# Machine-learning estimates for known or invented materials

When Ge in Cu at 550 K is calculated with ML-DFT (r2SCAN), the ΔG_seg (bulk → GB) is -0.39 eV.
We ran ML-DFT (r2SCAN) on Te-doped hcp-Co at 650 K and found that its ΔG_seg (bulk → GB) is -0.76 eV.
When the Rh impurity in Ti at T = 400 K is calculated with ML-DFT (r2SCAN), the ΔG_seg (bulk → GB) is -0.51 eV.
We ran ML-DFT (r2SCAN) on As in Rh at 650 K and found that its ΔG_seg (bulk → GB) is -0.86 eV.
When the K impurity in Ir at T = 450 K is calculated with ML-DFT (r2SCAN), the ΔG_seg (bulk → GB) is -2.13 eV.
We ran ML-DFT (r2SCAN) on the Li impurity in Ag at T = 750 K and found that its ΔG_seg (bulk → GB) is -0.09 eV.
We ran ML-DFT (r2SCAN) on the Ba impurity in Pd at T = 550 K and found that its ΔG_seg (bulk → GB) is -1.45 eV.
We ran ML-DFT (r2SCAN) on Ru in Ti at 550 K and found that its ΔG_seg (bulk → GB) is -0.54 eV.
We ran ML-DFT (r2SCAN) on the I impurity in Cu at T = 450 K and found that its ΔG_seg (bulk → GB) is -1.31 eV.
When the F impurity in Ni at T = 850 K is calculated with ML-DFT (r2SCAN), the ΔG_seg (bulk → GB) is -1.41 eV.
We ran ML-DFT (r2SCAN) on the Li impurity in Au at T = 650 K and found that its ΔG_seg (bulk → GB) is -0.08 eV.
We ran ML-DFT (r2SCAN) on the Ga impurity in Pd at T = 850 K and found that its ΔG_seg (bulk → GB) is -0.25 eV.